Approximate values from a learned model for real and hypothetical materials:

Q: What does ML-r²SCAN give for Ca5Ni6Ge6 [Im-3m]?
A: The estimated band gap is 0.00 eV.